Surrogate-model predictions

| Formula | Theory | Remark | Result |
|---|---|---|---|
| I4/mcm W2B(001) on Pm-3m SrHg(110) | ML-predicted r2SCAN+rVV10 | - | work of separation (WoS) 2.34 J/m^2 |
| BaO(110)/CuPd(110) interface | ML-predicted r2SCAN+rVV10 | this method failed a lab check: a work of adhesion's change between two substrates | interfacial cleavage energy 1.36 J/m^2 |
| TaNi2(112) with a VIr3(111) overlayer | ML-predicted r2SCAN+rVV10 | - | work of separation (WoS) 4.93 J/m^2 |
| Ru(10-10) with a Co2MnAl(100) overlayer | ML-predicted r2SCAN+rVV10 | - | work of separation (WoS) 5.22 J/m^2 |
| ZrC(110)/CuZn(110) interface | ML-predicted r2SCAN+rVV10 | this method has passed no lab check, and failed one on pairs that react | interfacial cleavage energy 3.25 J/m^2 |
| hexagonal BN(0001) with a WN(0001) overlayer | ML-predicted r2SCAN+rVV10 | this method failed a lab check: work of separation | work of separation (WoS) 0.8 J/m^2 |
| InAs(110) with a WTe2(001) overlayer | ML-predicted r2SCAN+rVV10 | this method failed a lab check: work of separation | work of separation (WoS) 0.24 J/m^2 |
| Ir(001) on B-ended MgB2(10−14) (aluminium diboride structure) | ML-predicted r2SCAN+rVV10 | this method has passed no lab check, and failed one on pairs that react | interfacial cleavage energy 4.21 J/m^2 |